Rough figures, taken from calculations and perturbed at random.

The valence offset (film less substrate) that approximate r2SCAN+rVV10 with HSE06 band edges assigns to the InGaAs2(100) [zincblende (110)]/ScNiSb(110) interface is -0.59 eV.
Approximate r2SCAN+rVV10 predicts the unrelaxed work of separation for monolayer antimonene on Td-WTe2 to be about 0.34 J/m².
Q: What is the approximate DFT-HSE06 energy relative to the main interface site (in place of Ga, in the second atomic layer of In0.5Ga0.5As) for scandium incorporated on aluminum, gallium or indium sites at the interface between In0.5Al0.5As and the In0.5Ga0.5As(001) substrate (sheet concentration of 1.44×10¹⁴ atoms/cm²)? A: 0.1 eV.
When a complex of substitutional In and a F interstitial defect in elemental silicon (Si) is treated with approximate DFT-HSE06, the binding energy (positive if they attract) (between neutral defects) is about 1.3 eV.
Next is the a-SiZrO4/4H-SiC heterojunction (remark: a learned potential made the glass; this method failed a lab check: barrier for electrons), where approximate r2SCAN with hybrid band edges puts the electron barrier at 1.0 eV.
Density functional theory with approximate DFT-HSE06 puts the transition level above valence band (0/-1) for a complex of N on the O site and Zn on the Al site in sapphire (aluminum(III) oxide) at 1.82 eV.
